Estimates, from a fitted model

For each compound: ML-estimated polycrystalline bulk modulus [GPa]; ML-estimated Debye temperature Θ_D [K]
orthorhombic Sc3Fe0.97Co0.03C4 [Immm, No. 71] | 172 661
Sr3V2Re3O14 | 87 358
Ti0.62V0.38 | 118 281
Na2Zr2Te4As3 | 31.5 185
Sb4Se5 | 36.0 184
CaS6 | 19.6 244
NH4P4O6Br [P6/mmm] | 18.6 281
Y2Si2S7 | 51 316
Rb2IrO3 | 46.8 217
Cu6AlSiC4 | 135 390
cubic MgAg3N [Pm-3m, No. 221] | 94 234
Fe5P3 | 175 525
holmium monoxide (HoO) | 149 361
Ag1.8S0.9O0.1 | 61 152
TmTl4Au2 | 68 138
CeNb4Sb12 | 93 287